Q: What does ML-DFT (r2SCAN) give for PrTa2Si2 (space group #164)?
A: The transverse elastic wave velocity vt is 2.88 km/s.